Machine-learning estimates, not calculations

Crystal & Theory & Remark & W_sep [J/m^2] \\
\hline
tantalum arsenide (001) on a hafnium monosilicide (001) substrate & ML-estimated r²SCAN+rVV10 & - & 4.07 \\
Ir3Si(101) on a cadmium telluride (111)A substrate & ML-estimated r²SCAN+rVV10 & this method failed a lab check: work of separation & 1.45 \\
calcium fluoride (110) on a ZrGeTe4(010) substrate & ML-estimated r²SCAN+rVV10 & - & 0.21 \\
magnesium antimonate (100) on a Te2SO7(010) substrate & ML-estimated r²SCAN+rVV10 & - & 0.34 \\
rhodium(100) on a cobalt digermanide (201) substrate & ML-estimated r²SCAN+rVV10 & - & 4.2 \\
Zr5Ge3(0001) on a Ge2As2Te5(0001) substrate & ML-estimated r²SCAN+rVV10 & this method failed a lab check: work of separation & 2.53 \\
R-3c Ga2O3(01-12) on P-31m CaSb2O6(10-12) & ML-estimated r²SCAN+rVV10 & - & 1.62 \\
Im-3m Nb(100) on P63/mmc PtSn(10-11) & ML-estimated r²SCAN+rVV10 & - & 4.04 \\
Pt2Si3(0001) on a molybdenum(111) substrate & ML-estimated r²SCAN+rVV10 & - & 4.46 \\
Cu2SnTe3(101) on a samarium(0001) substrate & ML-estimated r²SCAN+rVV10 & - & 1.94 \\
ditantalum silicide (101) on a NbIr3(100) substrate & ML-estimated r²SCAN+rVV10 & - & 5.39 \\
Ni3Ge(110) on a zinc gallate (110) substrate & ML-estimated r²SCAN+rVV10 & this method failed a lab check: work of separation & 2.01 \\
Fd-3m Ge(111) on I4/mmm Sr4P2O(001) & ML-estimated r²SCAN+rVV10 & - & 1.05 \\
aluminum arsenide (110) on a cubic lead titanate (100) substrate & ML-estimated r²SCAN+rVV10 & - & 1.22 \\
B-terminated niobium diboride (0001) (aluminium diboride structure) covered by nickel monoaluminide (110) & ML-estimated r²SCAN+rVV10 & this method has passed no lab check, and failed one on pairs that react & 3.33 \\
Nb4AlC3(0001) on a Zr3Te(100) substrate & ML-estimated r²SCAN+rVV10 & - & 3.06 \\
titanium trialuminide (101) on a lanthanum nitride (100) substrate & ML-estimated r²SCAN+rVV10 & this method failed a lab check: work of separation & 1.98 \\
MnIr(110) on a RbDyO2(10-14) substrate & ML-estimated r²SCAN+rVV10 & this method failed a lab check: work of separation & 1.97 \\
LaCuO2(01-12) on a tetragonal germanium dioxide (100) substrate & ML-estimated r²SCAN+rVV10 & - & 0.57 \\
erbium(10-10) on an yttrium orthoaluminate (001) substrate & ML-estimated r²SCAN+rVV10 & this method failed a lab check: work of separation & 2.43 \\
palladium monogermanide (101) on an Y4C5(010) substrate & ML-estimated r²SCAN+rVV10 & - & 2.37 \\
Cmcm ZrGe2(001) on I-42d AgAlS2(110) & ML-estimated r²SCAN+rVV10 & this method failed a lab check: work of separation & 0.92 \\
thallium antimony telluride (0001) on a Ga4GeO8(20-1) substrate & ML-estimated r²SCAN+rVV10 & - & 0.39 \\
P4/mmm Ba2Nb5O9(001) on I-4 ZnAl2Te4(100) & ML-estimated r²SCAN+rVV10 & this method failed a lab check: work of separation & 0.72 \\